Estimates for ideal, clean interfaces

formula	method	remark	W_sep [J/m²]
cubic PtAl (100)/TiSi2-type RuAl2 (111) interface	surrogate r²SCAN+rVV10	this method failed a lab check: work of separation	2.81
Fm-3m Cu(111) on P63/mmc WB2(0001)	surrogate r²SCAN+rVV10	-	4.19
hexagonal Li3As (0001)/α-CdP2 (100) interface	surrogate r²SCAN+rVV10	-	0.86
P4/nmm AcOCl(001) on Fm-3m SrF2(110)	surrogate r²SCAN+rVV10	-	0.46
orthorhombic SrNbO3 (010)/orthorhombic Sb2S3 (100) interface	surrogate r²SCAN+rVV10	this method failed a lab check: work of separation	1.1
Fm-3m Ag(100) on I-43d Y2C3(100)	surrogate r²SCAN+rVV10	-	1.62
Pm-3m TmIn3(111) on Cmmm Nb5B6(010)	surrogate r²SCAN+rVV10	-	3.23
Fm-3m Pb(111) on P63/mmc Nb2GaC(10-10)	surrogate r²SCAN+rVV10	-	1.26
cubic ZrC (100)/tetragonal HfH2 (101) interface	surrogate r²SCAN+rVV10	-	2.16
CsCl-type HoHg (100)/cubic ScN (100) interface	surrogate r²SCAN+rVV10	this method failed a lab check: work of separation	1.93
Pm-3m ScPt3(100) on I4/mcm CsN3(100)	surrogate r²SCAN+rVV10	this method failed a lab check: work of separation	0.88
Pmmn RuB2(001) on P3221 SiO2(01-11)	surrogate r²SCAN+rVV10	this method failed a lab check: work of separation	1.84
orthorhombic CoGe2 (110)/fcc Rh (111) interface	surrogate r²SCAN+rVV10	-	3.96
cubic HoTe (100)/trigonal BeF2 (10-11) interface	surrogate r²SCAN+rVV10	this method failed a lab check: work of separation	0.8
cubic PdCu3 (110)/tetragonal Co2B (110) interface	surrogate r²SCAN+rVV10	-	4.06
hexagonal TiB2 (0001)/rhombohedral La2GeI2 (0001) interface	surrogate r²SCAN+rVV10	this method failed a lab check: work of separation	0.92
KCl (110)–Ga (010) interface	surrogate r²SCAN+rVV10	this method failed a lab check: a work of adhesion's change between two substrates	0.37
MAX-phase Ti2GaN (0001)/rhombohedral Fe2O3 (0001) interface	surrogate r²SCAN+rVV10	this method failed a lab check: work of separation	3.91
monoclinic Ni3Sn4 (20-1)/hexagonal TaSi2 (10-11) interface	surrogate r²SCAN+rVV10	-	2.62
P63mc CdSe(0001)B on P-3m1 SrMg2As2(0001)	surrogate r²SCAN+rVV10	-	0.93
Pd(111) on ScB2(10−11) (aluminium diboride structure)	surrogate r²SCAN+rVV10	this method has passed no lab check, and failed one on pairs that react	3.94
P63/mmc Ti3AlC2(0001) on Fm-3m YSb(100)	surrogate r²SCAN+rVV10	-	2.43
orthorhombic Ni2Ge (001)/bcc V (110) interface	surrogate r²SCAN+rVV10	-	4.93
Fm-3m YH2(110) on F-43m NbRuSb(110)	surrogate r²SCAN+rVV10	this method failed a lab check: work of separation	2.13